formula, space group, method, r2SCAN Eg w/ SOC [eV]
C₁₀H₁₄Cl₂O₆S₂, P2₁/c, ML-r²SCAN + SOC, 3.89
Cs₂YF₅, Pmn2₁, ML-r²SCAN + SOC, 6.99
CdBr₂Cl₃, P1̄, ML-r²SCAN + SOC, 1.69
FrYMnSe₃, Cmcm, ML-r²SCAN + SOC, 2.13
Ba₂OClF, Cmme, ML-r²SCAN + SOC, 3.45
Cs₂NaScBr₆, Fm3̄m, ML-r²SCAN + SOC, 3.51
LiBe₄P₃, Cmcm, ML-r²SCAN + SOC, 1.10
SrMg₃BrN₂Cl, Pm, ML-r²SCAN + SOC, 2.73
Cs2HfTe3, P21/c, ML-r²SCAN + SOC, 0.73
Ge16H16N2O4Se, C2/c, ML-r²SCAN + SOC, 2.06
AuAlSeS, Cm, ML-r²SCAN + SOC, 1.86
Al₃Cd₂Ga₄Au₃Se₁₂, I4̄2m, ML-r²SCAN + SOC, 0.60
BaBeAgSb, F4̄3m, ML-r²SCAN + SOC, 0.27
Rb₂La₂ZrS₆, C2/m, ML-r²SCAN + SOC, 2.54
NaGeB₆, Imma, ML-r²SCAN + SOC, 2.28
Na₃CuTe₂, Pnma, ML-r²SCAN + SOC, 1.46
Cs₆MnPd₂I₆F₆, Cmmm, ML-r²SCAN + SOC, 0.99
Ra₄BiSbO₈, Cmmm, ML-r²SCAN + SOC, 1.94
KAg3Cl4, I-42m, ML-r²SCAN + SOC, 1.47
Mg7Ge2O8(OLi)6, P63, ML-r²SCAN + SOC, 4.61
Mg₄Cu₂MoWO₁₂, P1, ML-r²SCAN + SOC, 1.35
RbNbN2, Fd-3m, ML-r²SCAN + SOC, 1.99
LuSnF7, P21, ML-r²SCAN + SOC, 5.77
LaTh₂GeN₅, I4/mcm, ML-r²SCAN + SOC, 1.96
P11H11N3O4, P-1, ML-r²SCAN + SOC, 2.16
Rb2U2MoO10, P21/c, ML-r²SCAN + SOC, 1.96
RbP2F7, P21/c, ML-r²SCAN + SOC, 5.83
Ca2YAgAsBr5, R-3m, ML-r²SCAN + SOC, 1.81
KRbHgCl₄, P2₁/m, ML-r²SCAN + SOC, 3.20
N₈H₂O₃Br₂, P1̄, ML-r²SCAN + SOC, 2.72
Ba₄Sb₃P₃I₂, C2/c, ML-r²SCAN + SOC, 0.80
Ga₁₆BiAs₁₅, I4̄3m, ML-r²SCAN + SOC, 0.43